Zr3CN (space group P3m1), (01-13) face
functional: ML-r²SCAN
specific surface energy: 1.89 J/m2

Rb3LaNp2Te6 (space group C2/m)
functional: ML-HSE06
predicted E_gap: 1.72 eV

Cu16Be7SnGe8Te32 (space group P-4)
functional: ML-HSEsol
predicted E_gap: 0.53 eV

Ba2ZnO3(001) covered by NdRhO3(001)
functional: ML-r2SCAN+rVV10 with HSE06 band edges
remark: 4f levels left out
valence band offset ΔE_v (positive if lower in Ba2ZnO3): 0.94 eV

Na(110) on MoB2(01−12) (rhombohedral MoB2 structure)
functional: ML-r2SCAN+rVV10
remark: this method failed a lab check
interface separation energy: 1.61 J/m2

CuGaSi2 (space group P3m1), (11-20) face
functional: ML-PBEsol
vacuum work function: 4.64 eV

PrCd(100) contact on monoclinic Al2O3(100)
functional: ML-r2SCAN+rVV10 with HSE06 band edges
remark: this method failed a lab check; 4f levels left out
n-type Schottky barrier: 0.99 eV

high-temperature BaGeO3, (010) face
functional: ML-r²SCAN
ionization potential: 5.61 eV

glassy S-Se-Ge (18 at.% Se and 15 at.% Ge, balance S)
functional: ML-HSE06
remark: a learned potential made the glass
predicted band gap excluding tail states: 2.95 eV

In6Ga7Bi2B (space group C2/m), (001) surface
functional: ML-r²SCAN
S adsorption energy (r2SCAN): -0.54 eV

Rb2KCrH6 (space group R-3m)
functional: ML-HSE06
predicted E_gap: 4.65 eV

SrSiAs (space group P4/nmm)
functional: ML-r²SCAN
modulus of elasticity in shear: 22.5 GPa

H4NpSe4 (space group C2/m)
functional: ML-HSE06
predicted E_gap: 1.57 eV

interface between MgOs and amorphous Al2O3
functional: ML-r²SCAN
remark: a learned potential made the glass; this method failed a lab check
effective work function of the metal on the dielectric: 3.36 eV

amorphous SiO2/HfO2 stack with an oxide layer whose cations are 50% calcium and 50% phosphorus
functional: ML-r²SCAN
remark: a learned potential made the glass; this method failed a lab check; the HfO2 is largely crystalline
V_t shift: -0.561 V

CsRb6Zr2S3Br9O12 (space group I4/mmm)
functional: ML-HSE06
predicted E_gap: 4.43 eV